Estimated by a model fitted to DFT

Crystal, Theory, Work of separation [J/m²]
I41/amd CaCrO4(100) on Pna21 MgSiN2(100), estimated r2SCAN+rVV10, 1.19